Machine-learning estimates, not calculations

{"compound": "cubic BAs", "space_group": "F-43m", "system": "nearest-neighbour pair of an extra N atom between lattice sites and Fe at an interstitial site", "method": "ML-HSE06", "remark": "shallow levels aren't counted", "0/-1 charge-state transition energy above the VBM [eV]": 1.69}
{"compound": "monoclinic ZrO2", "system": "Hf_Zr substitution paired with a K atom at an interstitial site", "method": "surrogate HSE06", "remark": "shallow levels aren't counted", "ε(+1/-1) measured down from the conduction band edge [eV]": 0.12}
{"compound": "monoclinic HfO2", "system": "Na_Hf substitution paired with silicon replacing a hafnium atom", "method": "estimated HSE06", "remark": "shallow levels aren't counted", "transition level above valence band (0/-1) [eV]": 0.9}
{"compound": "C", "space_group": "Fd-3m", "system": "Zn_C substitution next to a Zn_C substitution", "method": "ML-estimated HSE06", "pair binding energy at total charge 0 [eV]": 5.37}